Machine-learning estimates, not calculations

| compound | system | functional | binding energy of the +1 complex [eV] |
|---|---|---|---|
| monoclinic ZrO2 | Ga on Zr's site next to interstitial Fe | ML-HSE06 | 1.22 |